A fitted model's guesses for possibly hypothetical materials (not calculations):

With ML-r2SCAN, we obtain for amorphous Bi<sub>29.2</sub>La<sub>8.7</sub>Ca<sub>7.8</sub>O<sub>33.7</sub>N<sub>20.6</sub> (remark: a learned potential made the glass) an ε<sub>s</sub> of 23.4.